Estimates, from a fitted model

Columns: ML-estimated lattice thermal conductivity [W/mK]; ML-estimated highest Γ-point phonon frequency [cm⁻¹]; ML-estimated linear thermal expansion coefficient [10⁻⁶/K]; ML-estimated melting point T_m [kelvin]
SiSbO3 (R-3): 6.4, 970, 13, 1079
Cu0.01Dy0.1Bi1.9S3 (copper dysprosium bismuth sulfide): 0.79, 300, 16, 1081
Co0.092Ba0.828Fe4Sb12.04 (cobalt barium iron antimonide): 1.81, 250, 14, 1144
LaZr2S (lanthanum zirconium sulfide) (Cmcm): 5.9, 300, 10, 1900
Ca3GaAs2.94P0.06: 1.66, 290, 15, 1555
GeBiSe3: 1.05, 310, 13, 937
KCaZnCo2As3: 3.35, 300, 20, 1348
Sn3Se10Pt2: 5.4, 240, 12, 1048
Ca5In2N6 (calcium indium nitride) (Pbam): 4.46, 670, 12, 1551
SiN: 123, 1000, 6.4, 1840
Ba3GaSb3 (barium gallium antimonide): 0.81, 180, 16, 1342
Zr4CrS8 (zirconium chromium sulfide) (P63/mmc): 3.31, 370, 12, 1734
ZnAg2GeS4: 0.70, 390, 6.6, 1175
Cr3Sn3Te9Se: 1.16, 240, 13, 998
EuZn2Bi2: 1.92, 150, 16, 1060
Mn5Ga2Sb6 (manganese gallium antimonide): 2.57, 220, 15, 989
PrIr0.1Co1.7As2 (praseodymium iridium cobalt arsenide): 4.39, 270, 15, 1612
PrGeMo: 5.2, 260, 10, 1779
Eu5Ni10In2Sb10 (europium nickel indium antimonide): 2.12, 220, 14, 1359
Cu0.01In1.96Al0.04Te3 (copper indium aluminum telluride): 0.85, 250, 11, 951
K0.91Fe3.9Ir0.1Sb11.97 (potassium iron iridium antimonide): 1.71, 260, 14, 1088
YbCd2Ge0.6P1.4: 2.49, 280, 14, 1193
Sr4Eu2InSb5 (strontium europium indium antimonide): 0.65, 180, 16, 1514
Sr0.1Eu0.9Mg2Bi2 (P-3m1): 3.28, 220, 14, 1231
Ni45Co5Mn30.9In19.1 intermetallic: 5.3, 270, 14, 1306
LuGe1.95Bi0.05: 2.12, 220, 14, 1389
TiSeO: 3.83, 580, 14, 1490
Nb0.86CoSb0.9P0.1: 4.22, 320, 9, 1627
SeCoSb: 6.1, 290, 10, 1305
Cr2GaO4 (chromium gallium oxide): 22.8, 710, 6.6, 2282
Nb3Ag2SbS6: 1.82, 400, 11, 1351
CsP2 (cesium phosphide): 0.72, 580, 27, 950